Surrogate-model predictions

{"formula": "monoclinic Ga2O3", "case": "Mo substituting for Ga and substitutional C on the O site on neighbouring sites", "xc": "ML-HSE06", "remark": "shallow levels aren't counted", "transition level above valence band (+3/+2) [eV]": 1.76}
{"formula": "2H-MoS2", "case": "nearest-neighbour pair of Zn occupying one Mo site and the O-on-S substitution", "xc": "ML-predicted HSE06", "remark": "shallow levels aren't counted", "thermodynamic charge transition level (0/-1) from the valence band [eV]": 0.3}
{"formula": "quartz (SiO2)", "sg": "P3221", "case": "Y on Si's site next to interstitial Na", "xc": "ML-HSE06", "remark": "shallow levels aren't counted", "transition level above valence band (0/-2) [eV]": 7.38}
{"formula": "monoclinic ZrO2", "case": "substitutional fluorine on the oxygen sublattice beside copper substituting for zirconium", "xc": "ML-estimated HSE06", "remark": "shallow levels aren't counted", "location of ε(+1/0) above the valence band edge [eV]": 0.73}
{"formula": "wurtzite ZnO", "case": "Se on the O sublattice in the first coordination shell of Sn substituting for Zn", "xc": "surrogate HSE06", "remark": "shallow levels aren't counted", "location of ε(+1/0) above the valence band edge [eV]": 2.51}
{"formula": "diamond cubic Si", "sg": "Fd-3m", "case": "antimony replacing a silicon atom paired with a Li_i interstitial", "xc": "ML-HSE06", "remark": "shallow levels aren't counted", "transition level above valence band (+2/0) [eV]": 0.99}
{"formula": "corundum (Al2O3)", "case": "1NN complex of an extra H atom between lattice sites with Ni substituting for Al", "xc": "ML-predicted HSE06", "remark": "shallow levels aren't counted", "energy of the +2/+1 transition above the valence band top [eV]": 0.48}
{"formula": "4H-SiC", "case": "Si_C-V_Si pair", "xc": "ML-predicted HSE06", "remark": "shallow levels aren't counted", "transition level above valence band (+1/0) [eV]": 0.86}
{"formula": "beta-Si₃N₄", "case": "pair made of a Sc dopant on a Si site and vanadium in an interstitial position", "xc": "ML-DFT-HSE06", "remark": "shallow levels aren't counted", "charge-state transition level (1−/2−) referenced to the VBM [eV]": 5.35}